Estimated by a model fitted to DFT

Within estimated r2SCAN+rVV10, hexagonal Ta2GaC(0001) on hexagonal Pt2B(0001) is found to have an ideal work of separation (W_sep) of 5.33 J m-2.